Estimates, from a fitted model

# ML-estimated bandgap [eV]; ML-estimated heat of formation [eV per atom]; ML-estimated coefficient of linear thermal expansion [10⁻⁶/K]; ML-estimated volume modulus [GPa]; ML-estimated coefficient of thermal conductivity [W/mK]
ordered Ba1.5Sr0.5C: 1.07 -0.06 13.8 24.2 1.40
Cs2ZnSn3S8: 2.77 -0.88 18.2 21.7 0.75
K2SnI6: 1.52 -0.97 37.9 11.4 0.480
CuW0.29Mo0.71O4: 2.14 -1.63 9.6 110 2.92
Cu0.38Li0.62AlO2: 3.98 -2.79 9.9 162 6.5
Cs3Sb0.1Bi1.9Cl9: 3.08 -1.63 35.2 13.7 0.298
In0.09Al0.91As: 2.22 -0.55 4.5 72 18.9
RbCuNbTe3 (Pnma, #62): 0.53 -0.63 23.2 24.6 0.82
Li2CuAgS4: 1.43 -0.66 16.3 46.9 1.38
Cd3AsS4I: 2.47 -0.55 14.5 32.6 0.69
O4PrTa: 4.40 -3.52 8.6 156 2.54
Rb2Li14La2Zr3O17: 5.34 -2.71 17.0 84 1.64
SrTa2As2O11: 3.81 -2.48 5.3 65 2.50
RbGdP4O11.8H0.2: 7.18 -2.76 13.4 53 2.03
Sb1.97Y0.03Te3: 0.27 -0.14 16.7 35.6 1.23
K3YbS2.85Sb0.15O12: 3.09 -2.21 18.6 33.5 2.09
Cu1.92Ba0.0392Zn0.9408Ge0.18Si0.85Se4: 2.02 -0.52 10.1 71 1.52
Cs2Mg3O4: 5.03 -2.45 16.4 62 2.07
Mg2Cd3HgTeSe5: 1.67 -0.82 4.6 47.1 0.91
thulium bromide: 5.11 -2.16 23.3 17.3 1.31
Ga2MoO6: 3.04 -2.05 8.5 179 6.2
Bi2Se1.38S1.62 (R-3m, #166): 0.46 -0.31 14.9 43.8 1.05
Ge0.376Se0.564Ti0.02Bi0.05Te: 0.79 -0.18 17.5 27.8 0.52
InGaNi2O5: 2.83 -1.71 9.7 187 7.2
Mn0.19Zn0.81SiN2: 3.93 -1.01 3.8 196 10.7
Cs2KEuBr6 (Fm-3m, #225): 2.62 -2.08 28.8 14.3 0.78
Ga2NiSe4 (P-3m1, #164): 1.17 -0.66 12.0 38.9 3.97
Nb2Sn1.94Hg0.06O7: 2.49 -2.33 7.8 83 1.48
Na2.7Eu0.3BiO4: 2.12 -1.73 20.2 62 1.84
Mg0.1Mn0.9GeN2: 2.73 -0.44 4.8 163 12.6
Ca3.4Lu0.6Bi3: 0.27 -0.99 16.4 40.8 1.10
MnNb3Ag3Se2O15: 2.50 -1.75 10.3 78 0.99